# Learned estimates of DFT results for possibly hypothetical materials

At the ML-DFT-HSE06 level, Mg3Se2S [Cc] shows a refraction index of 2.02. At the ML-DFT-r2SCAN level, RbHgF3 [Pm-3m] shows a refraction index of 1.645. At the ML-DFT-HSE06 level, Ti9Ni7O24 [P1] shows a refraction index of 2.33. According to ML-DFT-r2SCAN, CaSnN2 [Pbca] has a refraction index of 2.46. At the ML-r2SCAN and r2SCAN+rVV10 level, Be3Zn3InTe7As [P1] shows a refraction index of 2.93. At the ML-PBEsol+U level, InGe7F32 [I-43m] shows a refraction index of 1.433. At the ML-r2SCAN and PBEsol+U level, ScCuS2 [Pnma] shows a refraction index of 3.16. According to ML-DFT-HSE06, V2Lu3LiO10 [P2_1/c] has a refraction index of 1.91. At the ML-DFT-HSE06 level, La2(CN2)3 [R-3c] shows a refraction index of 1.83. At the ML-r2SCAN, of the electrons alone, at long wavelengths level, SrNbF7 [P21/m] shows a refraction index of 1.582. At the ML-r2SCAN, of the electrons alone, at long wavelengths level, SnHf2Sr4Ba2O12 [P-1] shows a refraction index of 1.98. At the ML-DFT-r2SCAN level, BeBaB2O5 [P6_3/m] shows a refraction index of 1.70.